ML estimates for possibly hypothetical materials

Q: What does ML-HSE06 with spin-orbit coupling where it matters, averaged at 300 K, over all directions give for Li4N4P2Si [#1]?
A: The ⟨mh*⟩ (HSE06) is 0.8 m_e.

Q: What does ML-r²SCAN give for the (0 0 1) facet of yttrium silver scandium sulfide YAg2ScS4 [#10]?
A: The surface energy per unit area is 0.4 J m-2.